Approximate values: calculated results with some random noise added.

Within the approximate r2SCAN (VASP, relaxed, k points: 4) approximation, the segregation energy from the bulk for As at film void site 3 (neighbors Ti ×3, Ge ×2, Si ×2) in a-Ti0.50(Si,Ge)0.50/Si0.5Ge0.5 contact stack sample #17 takes the value -0.53 eV.
With exchange and correlation described by approximate HSE06, the binding energy (positive if they attract) (between neutral defects) for fluorine on the sulfur site neighboring rhenium on the molybdenum site in molybdenite (MoS2) (No. 194) (remark: the donor level of Re_Mo is probably too deep) is 0.69 eV.
When the Mo3Zr/a-ZrO2 interface (remark: a learned potential made the glass) is treated with approximate r2SCAN, the unrelaxed work of separation is about 3.68 J/m².
Property: segregation energy per defect; system: a Σ27(552) grain boundary in W, second form, with F for its roomy atom; approximate r2SCAN (Ansatz, on a learned potential's structure, mesh ang: 32) value: -1.38 eV.
Estimated shift of the electron barrier for the indium impurity neighbouring 7 Ge in a cavity of the amorphous Ti0.50Ge0.50 overlayer at its contact with the germanium substrate (site 1 of sample 4) (approximate r2SCAN (VASP, relaxed)): -0.18 eV.
When nitrogen on the oxygen site neighboring titanium on the hafnium site in Hf1 O4 Si1 (No. 141) (remark: N_O–Ti_Hf(+4) may not be converged; the host may rearrange around N_O–Ti_Hf(+4)) is treated with approximate HSE06, the transition level below conduction band (+4/+3) is about 6.14 eV.
Using approximate r2SCAN, we find that the segregation energy at the deepest site for magnesium in hexagonal close-packed cobalt at 800 K is about -0.72 eV.
In this work, the migration barrier (in all three dimensions) for v_Zn-mediated In_Zn diffusion in zinc-blende ZnTe (-1 charge state) at the approximate r2SCAN level is about 1.38 eV.
Based on approximate r2SCAN, the unrelaxed work of separation for the crystalline NbTa/a-ZrO2 interface, with 2 interfacial O atoms per nm² (remark: a learned potential made the glass) is estimated at about 3.32 J/m².
The segregation energy per defect that approximate r2SCAN assigns to a Σ7(123) grain boundary in W with O in hole 1 is about -3.6 eV.
Estimated segregation energy (from the interior of In0.5Al0.5As) for substitutional Mn on the Al or In site at the In0.5Al0.5As/InP(001) heterointerface (1.43·10¹⁴ at./cm²) (approximate r2SCAN): 0.00 eV.
